According to ML-r2SCAN+rVV10, N10H18O6Zn [C2] has an electron effective mass m* of 5.8 m_0. At the ML-r²SCAN level, YCuSe2 [P3m1] shows an electron effective mass m* of 0.72 m_0.